# Values estimated by a neural network for real and hypothetical materials

compound & functional & remark & rigid work of separation [J m⁻²] \\
\hline
Fe₃Zn/Al₂O₃ interface & ML-r2SCAN meta-GGA & a learned potential made the glass & 1.2 \\
CuHf/Al₂O₃ interface & ML-r2SCAN meta-GGA & a learned potential made the glass & 2.9 \\
crystalline Ti3Nb on amorphous HfO2 with 4.5 O/nm² between them & ML-r2SCAN meta-GGA & a learned potential made the glass & 3.8 \\
largely disordered Zn₃Zr/ZrO₂ interface & ML-r2SCAN meta-GGA & a learned potential made the glass & 2.7 \\